# Surrogate-model predictions (not calculations)

When a Si_Ga center in Ga₂CuAsSe₂ (I4̄m2, no. 119) is calculated with ML-DD-RSH-CAM (remark: further charges may be stable), the transition level above valence band (+1/0) is 1.21 eV.
We ran ML-r²SCAN with HSE06 band edges on Ge vacancy in Mg2GeTe4 (Pnma) (remark: further charges may be stable) and found that its transition level above valence band (+1/0) is 0.62 eV.